Task: estimate the ML-r2SCAN+rVV10 result for monoclinic RbKCsH₃ [P2₁/m, #11].
Answer: m_h 2.02 m_0

Q: What does ML-r²SCAN give for orthorhombic Li₁₂MgCdH₁₆ [Amm2, #38]?
A: The m_h is 1.12 m_0.

Q: What does ML-r2SCAN+rVV10 give for triclinic C₄H₈AgBHg₄O₂ [P1̄, #2]?
A: The m_h is 1.02 m_0.

Task: estimate the ML-r²SCAN result for orthorhombic SrCuPuS₃ [Cmcm, #63].
Answer: m_h 1.80 m_0